Within ML-DFT (r2SCAN), Al₂MgO₆Pt [R3] is found to have an optical dielectric constant of 4.50.
Within ML-hybrid DFT (HSE06), LiNa₂NbO₄ [P2/c] is found to have an optical dielectric constant of 3.33.
Within ML-hybrid DFT (HSE06), F₅Nd₂O₅Tb₃ [P2/m] is found to have an optical dielectric constant of 3.22.
AlAuHg₂S₄ [I-42m] was studied in ML-DFT (r2SCAN), where its optical dielectric constant equals 8.2.